| Compound | Functional | Remark | Schottky barrier to the conduction band [eV] |
|---|---|---|---|
| 1L-SnSe2 in contact with TiC(100) | ML-r²SCAN+rVV10 with HSE06 band edges | this method failed a lab check | 0.08 |
| monolayer phosphorene on Ga(010) | ML-r²SCAN+rVV10 with HSE06 band edges | this method failed a lab check | 0.56 |
| monolayer Sb2Te3 on ZrSiTe | ML-r²SCAN+rVV10 with HSE06 band edges | this method failed a lab check | 0.39 |
| monolayer Bi2Te3 on CoSi2(111) | ML-r²SCAN+rVV10 with HSE06 band edges | this method failed a lab check | -0.57 |
| 1L-BiOCl in contact with Cu(111) | ML-r²SCAN+rVV10 with HSE06 band edges | this method failed a lab check | -0.25 |
| 1L-BiOBr in contact with Sn(100) | ML-r²SCAN+rVV10 with HSE06 band edges | this method failed a lab check | -0.33 |
| 1L-SnS in contact with Pd(110) | ML-r²SCAN+rVV10 with HSE06 band edges | this method failed a lab check | 0.95 |
| 1L-PdS2 in contact with PdBi2 | ML-r²SCAN+rVV10 with HSE06 band edges | this method failed a lab check | 0.40 |
| 1L-BiOBr in contact with 1T-TaS2 | ML-r²SCAN+rVV10 with HSE06 band edges | this method failed a lab check | 0.42 |
| monolayer GaS on Tl(10-10) | ML-r²SCAN+rVV10 with HSE06 band edges | this method failed a lab check | 0.36 |
| 1L-WSSe (Se side down) in contact with Rh(111) | ML-r²SCAN+rVV10 with HSE06 band edges | this method failed a lab check | 1.14 |
| 1L-MoSi2N4 in contact with Mo(110) | ML-r²SCAN+rVV10 with HSE06 band edges | this method failed a lab check | -0.05 |
| monolayer HfS2 on Fe(100) | ML-r²SCAN+rVV10 with HSE06 band edges | this method failed a lab check | 0.37 |
| monolayer GaS on HfTe2 | ML-r²SCAN+rVV10 with HSE06 band edges | this method failed a lab check | 1.27 |
| monolayer PtS2 on Cu(110) | ML-r²SCAN+rVV10 with HSE06 band edges | this method failed a lab check | 0.99 |
| 1L-SnSe2 in contact with Al(110) | ML-r²SCAN+rVV10 with HSE06 band edges | this method failed a lab check | 0.43 |